## amorphous Ti42Sr35Si23 oxide
ML-HSE06 results
remark: a learned potential made the glass
estimated Eg (with band tails): 4.55 eV

## Te0.69Si0.13As0.1Sb0.08 glass
ML-r2SCAN+D3 results
remark: a learned potential made the glass
estimated energy gap excluding band tails: 1.06 eV

## Si0.77Ti0.14Al0.09O1.96 glass
ML-HSE06 results
remark: a learned potential made the glass
estimated Eg (with band tails): 4.80 eV

## amorphous Se65Mg27Y8 oxynitride with 6% N
ML-r2SCAN results
remark: a learned potential made the glass
estimated Eg (with band tails): 3.08 eV

## S0.42Ge0.31As0.16Si0.11 glass
ML-HSE06 results
remark: a learned potential made the glass
estimated energy gap excluding band tails: 2.09 eV

## aluminum silicon oxynitride glass (Si/(Al+Si) = 0.33, N/(N+O) = 0.12)
ML-r2SCAN results
remark: a learned potential made the glass
estimated Eg (with band tails): 3.67 eV

## silicon lanthanum magnesium strontium oxynitride glass (La/(Si+La+Mg+Sr) = 0.35, Mg/(Si+La+Mg+Sr) = 0.11, Sr/(Si+La+Mg+Sr) = 0.09, N/(N+O) = 0.31)
ML-HSE06 results
remark: a learned potential made the glass
estimated Eg (with band tails): 4.01 eV

## silicon tantalum lanthanum oxynitride glass (Ta/(Si+Ta+La) = 0.32, La/(Si+Ta+La) = 0.28, N/(N+O) = 0.3)
ML-HSE06 results
remark: a learned potential made the glass
estimated Eg (with band tails): 3.81 eV